# Output of a DFT surrogate for possibly hypothetical materials (not calculations)

With ML-DFT-r2SCAN, we obtain for BaAuSi (P2$_{1}$3) a rigidity modulus of 24.1 GPa.

Calculations on Ce2PrCo10Si7 (P6/mmm) with ML-DFT-r2SCAN yield a rigidity modulus of 106 GPa.

With ML-DFT-r2SCAN, we obtain for ScHf$_{3}$Zr$_{3}$ (P6$_{3}$/m) a rigidity modulus of 50 GPa.

Calculations on CeHfO$_{2}$N (Pna2$_{1}$) with ML-DFT-r2SCAN yield a rigidity modulus of 96 GPa.